{"formula": "non-crystalline Ta₀.₈₁Hf₀.₁₉O₂.₄₁", "xc": "ML-r2SCAN+rVV10", "remark": "a learned potential made the glass", "formation energy [eV/atom]": -3.15}